# Output of a DFT surrogate for possibly hypothetical materials (not calculations)

amorphous hafnium aluminum zirconium tantalum oxide (Al/(Hf+Al+Zr+Ta) = 0.21, Zr/(Hf+Al+Zr+Ta) = 0.14, Ta/(Hf+Al+Zr+Ta) = 0.05) was studied in ML-r2SCAN+rVV10 (remark: a learned potential made the glass), where its formation energy per atom (E$_{form}$) equals -3.59 eV per atom.
amorphous Ti oxynitride with 17% N was studied in ML-r2SCAN+rVV10 (remark: a learned potential made the glass), where its formation energy per atom (E$_{form}$) equals -2.96 eV per atom.
amorphous Te-Si-In (28 at.% Si and 13 at.% In, balance Te) was studied in ML-r2SCAN+rVV10 (remark: a learned potential made the glass), where its formation energy per atom (E$_{form}$) equals -0.08 eV per atom.
amorphous Si$_{0.381}$C$_{0.619}$:H (16 at.% H, 2.452 g/cm3) was studied in ML-r2SCAN+rVV10 (remark: a learned potential made the glass), where its formation energy per atom (E$_{form}$) equals 0.25 eV per atom.
amorphous Zr87Ag13 oxide was studied in ML-r2SCAN+rVV10 (remark: a learned potential made the glass), where its formation energy per atom (E$_{form}$) equals -3.45 eV per atom.
amorphous niobium titanium oxide (Ti/(Nb+Ti) = 0.45) was studied in ML-r2SCAN+rVV10 (remark: a learned potential made the glass), where its formation energy per atom (E$_{form}$) equals -3.03 eV per atom.
Within ML-r2SCAN+rVV10, amorphous niobium aluminum lanthanum oxide (Al/(Nb+Al+La) = 0.23, La/(Nb+Al+La) = 0.17) (remark: a learned potential made the glass) is found to have a formation energy per atom (E$_{form}$) of -3.10 eV per atom.
Within ML-r2SCAN+rVV10, amorphous SiAlON (33.4 at.% Si, 5 at.% Al, 36.4 at.% O and 25.3 at.% N) (remark: a learned potential made the glass) is found to have a formation energy per atom (E$_{form}$) of -2.11 eV per atom.